Predictions of a model fitted to DFT for known or invented materials

[ML-r2SCAN] crystalline Zn3TaN4 on amorphous ZrO2 with 7 O/nm² between them (remark: a learned potential made the glass; this method failed a lab check): effective work function = 4.82 eV
[ML-r2SCAN] crystalline Ti3Cu on amorphous Al2O3 with 2 O/nm² between them (remark: a learned potential made the glass; this method failed a lab check): effective work function = 3.75 eV